Surrogate-model predictions

ML-estimated r²SCAN+rVV10 predicts that Fm3̄m Pb(100) on a Fd3̄m NdPt₂(110) substrate has a separation work of 1.98 J m-2.

ML-estimated r²SCAN+rVV10 predicts that F4̄3m ScPtSb(110) on a F4̄3m BP(110) substrate has a separation work of 1.89 J m-2.

ML-estimated r²SCAN+rVV10 predicts that P4/mmm TiAl(101) on a Fm3̄m RbF(100) substrate (remark: this method failed a lab check: work of separation) has a separation work of 0.61 J m-2.

ML-estimated r²SCAN+rVV10 predicts that P6₃/mmc Ti(0001) on a F4̄3m BeS(100) substrate (remark: this method failed a lab check: work of separation) has a separation work of 2.18 J m-2.

ML-estimated r²SCAN+rVV10 predicts that TaSi₂(0001) (C40 structure) covered by Cr(110) (remark: this method has passed no lab check, and failed one on pairs that react) has an ideal work of separation (W_sep) of 4.59 J m-2.

ML-estimated r²SCAN+rVV10 gives Fm3̄m Ir(100) on a Pnnm PtGe₂(110) substrate a separation work of 3.9 J m-2.

ML-estimated r²SCAN+rVV10 gives Pm3̄m MgPd(100) on a R3̄m Bi₂Te₂Se(0001) substrate (remark: this method failed a lab check: work of separation) a separation work of 1.24 J m-2.

ML-estimated r²SCAN+rVV10 gives F-43m GaAs(110) on Fm-3m K2O(111) a separation work of 0.33 J m-2.

ML-estimated r²SCAN+rVV10 predicts that P6₃/mmc Ti₃AlC₂(0001) on a Fm3̄m Ag(100) substrate has a separation work of 3.2 J m-2.

ML-estimated r²SCAN+rVV10 gives P6/mmm ZrB₂(101̄1) on an I4/mcm Pt₃Ge(112) substrate a separation work of 4.09 J m-2.

ML-estimated r²SCAN+rVV10 gives P6₃/mcm Zr₅Al₃C(101̄0) on a P4₂/mnm SnO₂(100) substrate (remark: this method failed a lab check: work of separation) a separation work of 4.31 J m-2.

ML-estimated r²SCAN+rVV10 predicts that Pm3̄m YbIn(100) on a P6₃/mmc WS₂(0001) substrate (remark: this method failed a lab check: work of separation) has a separation work of 1.35 J m-2.

ML-estimated r²SCAN+rVV10 predicts that Pnma IrGe(001) on a P4mm PbTiO₃(100) substrate (remark: this method failed a lab check: work of separation) has a separation work of 1.09 J m-2.

ML-estimated r²SCAN+rVV10 gives Fm3̄m Ag(110) on a P4̄3m Cu₃TaS₄(110) substrate (remark: this method failed a lab check: work of separation) a separation work of 0.95 J m-2.

ML-estimated r²SCAN+rVV10 predicts that Pnma GeSe(100) on a F4̄3m DyNiSb(110) substrate has a separation work of 1.04 J m-2.

ML-estimated r²SCAN+rVV10 predicts that F4̄3m ScNiSb(110) on a P4̄3m Cu₃TaTe₄(110) substrate has a separation work of 1.15 J m-2.

ML-estimated r²SCAN+rVV10 predicts that P3̄m1 HfTe₂(0001) on a Pm3̄m RbAu(110) substrate (remark: this method failed a lab check: work of separation) has a separation work of 0.44 J m-2.

ML-estimated r²SCAN+rVV10 gives I4/mcm W₅Si₃(100) on an I4/mmm HfH₂(112) substrate a separation work of 2.43 J m-2.

ML-estimated r²SCAN+rVV10 predicts that Pnma Pt₂Ge₃(100) on a Fm3̄m Co₂FeGa(111) substrate has a separation work of 4.17 J m-2.

ML-estimated r²SCAN+rVV10 gives Au(111) on SrO(110) (rock salt structure) (remark: this method failed a lab check: a work of adhesion's change between two substrates) an ideal work of separation (W_sep) of 1.1 J m-2.

ML-estimated r²SCAN+rVV10 predicts that V-ended VB₂(0001) (aluminium diboride structure) covered by Co(0001) (remark: this method has passed no lab check, and failed one on pairs that react) has an ideal work of separation (W_sep) of 5.35 J m-2.

ML-estimated r²SCAN+rVV10 predicts that Cmcm Zr₃AlN(010) on an I4₁/amd Mo₂N(101) substrate has a separation work of 4.71 J m-2.

ML-estimated r²SCAN+rVV10 gives Mo(110) on Li3PO4(010) (lithiophosphate structure) (remark: this method failed a lab check: a work of adhesion's change between two substrates) an ideal work of separation (W_sep) of 0.73 J m-2.

ML-estimated r²SCAN+rVV10 predicts that Pbcn W2C(101) on P63/mmc K3Sb(0001) (remark: this method failed a lab check: work of separation) has a separation work of 1.21 J m-2.

ML-estimated r²SCAN+rVV10 predicts that Pm3̄m BaMoO₃(111) on a C2/m NbSb₂(101̄) substrate has a separation work of 2.44 J m-2.

ML-estimated r²SCAN+rVV10 predicts that Pnma ZrGe(010) on a Fm3̄m Pt(111) substrate has a separation work of 4.37 J m-2.

ML-estimated r²SCAN+rVV10 predicts that Pm3̄m BaMoO₃(100) on a Fd3̄m MgAl₂O₄(100) substrate (remark: this method failed a lab check: work of separation) has a separation work of 2.21 J m-2.

ML-estimated r²SCAN+rVV10 predicts that P6₃/mmc La(0001) on a P4/mmm MnGa(001) substrate has a separation work of 2.64 J m-2.

ML-estimated r²SCAN+rVV10 gives Pnma Co₂Si(001) on an I4/mcm CuAl₂(101) substrate a separation work of 3.65 J m-2.

ML-estimated r²SCAN+rVV10 predicts that P4/nmm AcOBr(001) on a P2₁3 FeSi(100) substrate has a separation work of 0.91 J m-2.

ML-estimated r²SCAN+rVV10 predicts that Fm-3m ThN(111) on P4/nmm CuMnAs(001) has a separation work of 3.15 J m-2.

ML-estimated r²SCAN+rVV10 gives P4₂/mnm TiO₂(100) on a Fddd RuGa₂(010) substrate a separation work of 0.82 J m-2.